## a-YSiMgAlOxNy (Y:Si:Mg:Al = 46:44:6:4, O:N = 84:16)
ML-HSE06 results
remark: a learned potential made the glass
predicted bandgap energy with band tails included: 4.65 eV

## a-SiTaSrOxNy (Si:Ta:Sr = 65:25:10, O:N = 65:35)
ML-HSE06 results
remark: a learned potential made the glass
predicted bandgap energy with band tails included: 3.48 eV

## a-SiAlOxNy (Si:Al = 88:12, O:N = 69:31)
ML-r²SCAN results
remark: a learned potential made the glass
predicted bandgap energy with band tails included: 3.88 eV

## a-Ge₀.₁₄Si₀.₀₉Te₀.₇₃S₀.₀₄
ML-HSE06 results
remark: a learned potential made the glass
predicted bandgap without tail states: 1.38 eV

## amorphous As48Y40Ti12 oxide
ML-HSE06 results
remark: a learned potential made the glass
predicted bandgap energy with band tails included: 4.62 eV

## a-SiMgOxNy (Si:Mg = 80:20, O:N = 61:39)
ML-r²SCAN results
remark: a learned potential made the glass
predicted bandgap energy with band tails included: 3.44 eV

## a-SiSrOxNy (Si:Sr = 85:15, O:N = 73:27)
ML-HSE06 results
remark: a learned potential made the glass
predicted bandgap energy with band tails included: 4.45 eV

## a-AlYOxNy (Al:Y = 91:9, O:N = 88:12)
ML-HSE06 results
remark: a learned potential made the glass
predicted bandgap energy with band tails included: 4.40 eV

## a-Si₀.₈₅Mg₀.₀₈Al₀.₀₄Sc₀.₀₃O₁.₈₈₅
ML-HSE06 results
remark: a learned potential made the glass
predicted bandgap energy with band tails included: 5.89 eV

## a-As₀.₀₄Sb₀.₁₂Te₀.₂₇Se₀.₅₇
ML-HSE06 results
remark: a learned potential made the glass
predicted bandgap without tail states: 1.43 eV

## amorphous Si14Te13Se64S9
ML-r2SCAN+D3 results
remark: a learned potential made the glass
predicted bandgap without tail states: 1.59 eV

## a-Al₀.₇₈Si₀.₁₉Y₀.₀₃O₁.₅₉₅
ML-r²SCAN results
remark: a learned potential made the glass
predicted bandgap energy with band tails included: 4.30 eV

## a-Si₀.₈₅Sc₀.₁₅O₁.₉₂₅
ML-r²SCAN results
remark: a learned potential made the glass
predicted bandgap energy with band tails included: 4.61 eV

## a-SiAlYOxNy (Si:Al:Y = 36:35:29, O:N = 80:20)
ML-HSE06 results
remark: a learned potential made the glass
predicted bandgap energy with band tails included: 4.53 eV

## amorphous As35Sb20Se45
ML-r2SCAN+D3 results
remark: a learned potential made the glass
predicted bandgap without tail states: 1.45 eV

## a-Ge₀.₈₄Sc₀.₁₆O₁.₉₂
ML-r²SCAN results
remark: a learned potential made the glass
predicted bandgap energy with band tails included: 3.64 eV

## amorphous La54Si26Al20 oxide
ML-HSE06 results
remark: a learned potential made the glass
predicted bandgap energy with band tails included: 5.46 eV

## a-Ga₀.₀₇Ge₀.₀₅Te₀.₃₃S₀.₅₅
ML-r2SCAN+D3 results
remark: a learned potential made the glass
predicted bandgap without tail states: 1.14 eV

## amorphous Si38Sr25Ta24Al13 oxide
ML-HSE06 results
remark: a learned potential made the glass
predicted bandgap energy with band tails included: 5.22 eV

## amorphous Ge28Te61Se11
ML-HSE06 results
remark: a learned potential made the glass
predicted bandgap without tail states: 1.34 eV

## a-Y₀.₅₅Si₀.₄₅O₁.₇₂₅
ML-HSE06 results
remark: a learned potential made the glass
predicted bandgap energy with band tails included: 5.62 eV

## a-Ga₀.₁₅La₀.₁₅As₀.₂₄Te₀.₄Se₀.₀₆
ML-r2SCAN+D3 results
remark: a learned potential made the glass
predicted bandgap without tail states: 1.45 eV

## a-As₀.₀₉Se₀.₄₂S₀.₄₉
ML-r2SCAN+D3 results
remark: a learned potential made the glass
predicted bandgap without tail states: 1.93 eV

## a-Si₀.₃₉La₀.₃₂Al₀.₂₉O₁.₆₉₅
ML-r²SCAN results
remark: a learned potential made the glass
predicted bandgap energy with band tails included: 4.41 eV

## a-Sb₀.₂Te₀.₅₂S₀.₂₈
ML-HSE06 results
remark: a learned potential made the glass
predicted bandgap without tail states: 1.30 eV

## amorphous Si16Ge6Te34Se44
ML-r2SCAN+D3 results
remark: a learned potential made the glass
predicted bandgap without tail states: 1.42 eV

## a-Mg₀.₅₅Al₀.₃₅Si₀.₁O₁.₂₇₅
ML-HSE06 results
remark: a learned potential made the glass
predicted bandgap energy with band tails included: 4.80 eV

## a-Ge₀.₆₆Se₀.₃₄
ML-HSE06 results
remark: a learned potential made the glass
predicted bandgap without tail states: 1.55 eV

## a-SiSrYOxNy (Si:Sr:Y = 54:26:20, O:N = 95:5)
ML-HSE06 results
remark: a learned potential made the glass
predicted bandgap energy with band tails included: 5.01 eV

## a-Mg₀.₅₂Si₀.₃₈Ti₀.₁O₁.₄₈
ML-HSE06 results
remark: a learned potential made the glass
predicted bandgap energy with band tails included: 4.66 eV

## a-SiTaOxNy (Si:Ta = 83:17, O:N = 65:35)
ML-HSE06 results
remark: a learned potential made the glass
predicted bandgap energy with band tails included: 3.32 eV

## a-Mg₀.₀₉Sb₀.₃₃Se₀.₅₈
ML-r2SCAN+D3 results
remark: a learned potential made the glass
predicted bandgap without tail states: 1.59 eV